Estimates for ideal, clean interfaces

When P63mc GaN(10-10) on I-42m Cu2ZnGeS4(001) is calculated with ML-predicted r2SCAN+rVV10, the work of separation is 0.88 J/m².
When hexagonal NbN (10-11) grown on orthorhombic ZrSi2 (010) is calculated with ML-predicted r2SCAN+rVV10, the work of separation is 4.16 J/m².
When cubic TlCl (110) grown on tetragonal AgLaOS (001) is calculated with ML-predicted r2SCAN+rVV10, the work of separation is 0.83 J/m².
When cubic MgCu2 (110) grown on cubic Ni3Si (110) is calculated with ML-predicted r2SCAN+rVV10, the work of separation is 4.3 J/m².
When Fm-3m Th(110) on C2/c GdNbO4(010) is calculated with ML-predicted r2SCAN+rVV10 (remark: this method failed a lab check: work of separation), the work of separation is 1.54 J/m².
We ran ML-predicted r2SCAN+rVV10 on cubic VIr3 (111) grown on cubic MgSe (100) (remark: this method failed a lab check: work of separation) and found that its work of separation is 1.42 J/m².
We ran ML-predicted r2SCAN+rVV10 on tetragonal Nb5Te4 (100) grown on cubic Cs2PbCl6 (110) (remark: this method failed a lab check: work of separation) and found that its work of separation is 0.99 J/m².
We ran ML-predicted r2SCAN+rVV10 on I-4 Cu2ZnSnSe4(001) on I4/mmm K2MgH4(001) and found that its work of separation is 0.88 J/m².